At the ML-DFT (r2SCAN) level, Ge2As2Se7 in P-1 shows a shear modulus of elasticity of 5.7 GPa.